Al-Y-Ba-O glass (cation ratio Al:Y:Ba = 41:30:29) by ML-r2SCAN+rVV10 (remark: a learned potential made the glass) => density 4.5 g/cm³
U3CrSb5 in P63/mcm, hexagonal by ML-PBEsol+SOC => resistivity at 300 K 71 μΩ cm
Al0.125Ga0.875As–Al0.625Ga0.375As heterointerface, (001) orientation, at the in-plane lattice constant of GaP by ML-HSE06+SOC (remark: this method failed a lab check) => electron barrier from the first layer into the second -0.3 eV
P-3m1 Ag2F(01-11) on P4/mmm TlAlF4(001) by ML-r2SCAN+rVV10 with HSE06 band edges (remark: this method failed a lab check) => electron barrier 2.3 eV
Ba4Ta2O9(0001) with a Ti2GaN(0001) overlayer by ML-r2SCAN+rVV10 with HSE06 band edges (remark: this method failed a lab check) => electron barrier 4.6 eV
Zr4CuN2 in Cmcm, orthorhombic, (131) facet by ML-r2SCAN => surface energy 2.0 J/m²
Si-Ge-W-O glass (cation ratio Si:Ge:W = 48:35:17) by ML-r2SCAN+rVV10 (remark: a learned potential made the glass) => Young's modulus 48 GPa
Y4RuPd in C2/m, monoclinic by ML-r2SCAN, from the Fermi surface => mean plasma frequency 2.8 eV
PdPt2Mg12Au21 in Pmmm, orthorhombic, (001) facet by ML-RPBE => adsorption energy of COOH by RPBE -0.1 eV
GdInO2 in P3m1, trigonal, (21-30) facet by ML-r2SCAN => surface energy 0.6 J/m²
Pd2In2Si in P-3m1, trigonal, (20-21) facet by an ML model of the study of adsorption in HSE06 (starting from r2SCAN's structures) => adsorption energy of OH by HSE06 -0.5 eV
Li2CdSnS4 in Pmn21, S vacancy by ML-r2SCAN with HSE06 band edges (remark: further charges may be stable) => transition level above valence band (0/-1) 2.9 eV